Approximate values from a learned model for real and hypothetical materials.

Within ML-r2SCAN with HSE06 band edges, S_{O} in B1 beryllium oxide (at the defect's most favorable μ limit) (remark: further charges may be stable) is found to have a defect formation energy at mid-gap of 3.9 eV.
O_{i} in Cd3O8Ta2 (P2_1/c) (at the defect's most favorable μ limit) was studied in ML-r2SCAN with HSE06 band edges (remark: further charges may be stable), where its defect formation energy at mid-gap equals 2.3 eV.
Mo_{Cu} in BaCu4O5 (Pmma) (at the defect's most favorable μ limit) was studied in ML-r2SCAN with HSE06 band edges (remark: further charges may be stable), where its defect formation energy at mid-gap equals 3.7 eV.
Within an ML model of the study of a defect (r2SCAN+rVV10, against HSE06's band edges), H_{i} in BiInTe3 (P2_1/m) (remark: further charges may be stable) is found to have a ΔH_f of the defect at E_F = E_VBM + E_g/2 in its most favorable growth limit of 1.2 eV.
Within an ML model of the study of a defect (r2SCAN, against HSE06's band edges), Al_{Ge} in GeN2 (Pa-3) (remark: further charges may be stable) is found to have a ΔH_f of the defect at E_F = E_VBM + E_g/2 in its most favorable growth limit of -0.9 eV.
Within an ML model of the study of a defect (r2SCAN+rVV10, against HSE06's band edges), Au_{i} in BaS3Sn2 (P2_1/m) (remark: further charges may be stable) is found to have a ΔH_f of the defect at E_F = E_VBM + E_g/2 in its most favorable growth limit of 1.1 eV.
Within ML-r2SCAN with HSE06 band edges, N_{O} in La2(SeO3)3 (lanthanum selenite) (Pnma) (at the defect's most favorable μ limit) (remark: further charges may be stable) is found to have a defect formation energy at mid-gap of 3.1 eV.
Within ML-r2SCAN+rVV10 with HSE06 band edges, Ni_{Mg} in ordered Mg0.5Zn0.5Se (P3m1) (at the defect's most favorable μ limit) (remark: further charges may be stable) is found to have a defect formation energy at mid-gap of 0.6 eV.
Within ML-r2SCAN with HSE06 band edges, Al_{Hf} in Ba3F10Hf (Cmcm) (at the defect's most favorable μ limit) (remark: further charges may be stable) is found to have a defect formation energy at mid-gap of 0.0 eV.
Li on Ca's site in CaY2BeO5 (P21/c) (in the growth that favours it most) was studied in ML-r2SCAN with HSE06 band edges (remark: further charges may be stable), where its defect formation energy at mid-gap equals 0.0 eV.
Within ML-r2SCAN+rVV10 with HSE06 band edges, In_{Cd} in ordered CdSe0.5S0.5 (P3m1) (at the defect's most favorable μ limit) (remark: further charges may be stable) is found to have a defect formation energy at mid-gap of -0.5 eV.
Within ML-r2SCAN with HSE06 band edges, Pd_{Sr} in Bi4O8Sr (P-1) (at the defect's most favorable μ limit) (remark: further charges may be stable) is found to have a defect formation energy at mid-gap of 1.0 eV.
V_{Sn} in P12Ru3Sb8Sn4 (P1) (at the defect's most favorable μ limit) was studied in ML-r2SCAN with HSE06 band edges (remark: further charges may be stable), where its defect formation energy at mid-gap equals 2.0 eV.
Te_{Mg} in ordered MgTe0.75Se0.25 (P-43m) (at the defect's most favorable μ limit) was studied in ML-r2SCAN+rVV10 with HSE06 band edges (remark: further charges may be stable), where its defect formation energy at mid-gap equals 1.9 eV.
Within an ML model of the study of a defect (r2SCAN+rVV10, against HSE06's band edges), Ag_{i} in GaHgSbTe (R3m) (remark: further charges may be stable) is found to have a ΔH_f of the defect at E_F = E_VBM + E_g/2 in its most favorable growth limit of 0.8 eV.
Ni_{Ti} in PbS6TaTiTl (P2_1/m) was studied in an ML model of the study of a defect (r2SCAN+rVV10, against HSE06's band edges) (remark: further charges may be stable), where its ΔH_f of the defect at E_F = E_VBM + E_g/2 in its most favorable growth limit equals 0.8 eV.
Within ML-r2SCAN with HSE06 band edges, Sr on K's site in K3VO3S (P21/m) (in the growth that favours it most) (remark: further charges may be stable) is found to have a defect formation energy at mid-gap of -0.3 eV.
Co on Sn's site in HfSn2O6 (P42/mnm) was studied in an ML model of the study of a defect (r2SCAN, against HSE06's band edges) (remark: further charges may be stable), where its ΔH_f of the defect at E_F = E_VBM + E_g/2 in its most favorable growth limit equals 1.7 eV.
Within an ML model of the study of a defect (r2SCAN+rVV10, against HSE06's band edges), Mg_{i} in Hg2MgTe3 (Cc) (remark: further charges may be stable) is found to have a ΔH_f of the defect at E_F = E_VBM + E_g/2 in its most favorable growth limit of 0.8 eV.
Within an ML model of the study of a defect (r2SCAN, against HSE06's band edges, with one trapped carrier's self-interaction removed), Zr_{Y} in AuO2Y (R-3m) (remark: further charges may be stable) is found to have a ΔH_f of the defect at E_F = E_VBM + E_g/2 in its most favorable growth limit of 1.6 eV.
Within ML-r2SCAN+rVV10 with HSE06 band edges, Al_{Te} in Cu4Sn11Te13 (P-3m1) (at the defect's most favorable μ limit) (remark: further charges may be stable) is found to have a defect formation energy at mid-gap of 2.0 eV.
Within ML-r2SCAN with HSE06 band edges, H_{i} in ZnSe (zinc selenide) (P6_3mc) (at the defect's most favorable μ limit) (remark: further charges may be stable) is found to have a defect formation energy at mid-gap of 2.2 eV.
Within ML-r2SCAN+rVV10 with HSE06 band edges, V_{W} in Se4TcW (P-6m2) (at the defect's most favorable μ limit) (remark: further charges may be stable) is found to have a defect formation energy at mid-gap of 3.1 eV.
Pb_{Ba} in Ba2O16Pb7 (R-3) (at the defect's most favorable μ limit) was studied in ML-r2SCAN with HSE06 band edges (remark: further charges may be stable), where its defect formation energy at mid-gap equals 0.1 eV.